Neural-network predictions (not simulated directly).

Compound; Method; Remark; Unrelaxed work of separation [J/m^2]
Pb3Ag on top of amorphous Al2O3; ML-r²SCAN; a learned potential made the glass; 0.2